Values estimated by a neural network (not simulated directly)

Within ML-r2SCAN+rVV10, melt-quenched amorphous BC:H (25 at.% B, 55 at.% C and 20 at.% H, 2.007 g/cm3) (remark: a learned potential made the glass) is found to have a formation energy E_f of 0.30 eV atom⁻¹.
Within ML-r2SCAN+rVV10, Mg6Mn3In2Ga3Te19 (Pm) (remark: without LO-TO splitting) is found to have a highest optical phonon frequency at Γ of 277 1/cm.
Within ML-HSE, Li_i in AlAuTe2 (Ibam) (remark: further charges may be stable) is found to have a charge-state transition level (+/0) referenced to the VBM of 1.43 eV.
Mo2Se (C2/m) was studied in ML-GGA-PBEsol, where its rigidity modulus equals 66 GPa.
Cu3F8Ti (C222) was studied in ML-r2SCAN+U, where its predicted bandgap energy equals 0.00 eV.
the crystalline ScTaN2/a-HfO2 interface was studied in ML-r²SCAN (remark: a learned potential made the glass), where its unrelaxed work of adhesion equals 2.25 J/m².
Within ML-r2SCAN, quasi-harmonic to first order, BaIrMg3 (Pm-3m) is found to have a direction-averaged linear expansion coefficient α_L(300 K) computed with the r2SCAN functional of 12.4 ppm/°C.
Within ML-r²SCAN, N4Rb2ReY (I-4) is found to have a m_h* of 3.3 m_e.
amorphous As28Ge15Te39Se18 was studied in ML-r2SCAN+rVV10 (remark: a learned potential made the glass), where its mass density (ρ) equals 5.01 g/cm^3.
Within ML-r2SCAN+rVV10 with HSE06 band edges, O_S in STe3Zn4 (P-43m) (in the growth limit that most favours this defect) (remark: further charges may be stable) is found to have a midgap formation energy of 1.13 eV.
Within ML-r2SCAN+rVV10, amorphous N78H7Zr8O7 at 2.503 g/cm³ (remark: a learned potential made the glass) is found to have a tensile modulus of 151 GPa.
Se_P in As3Ge2PZn2 (C2) was studied in ML-r2SCAN with HSE06 band edges (remark: further charges may be stable), where its charge-state transition level (0/-) referenced to the VBM equals 1.25 eV.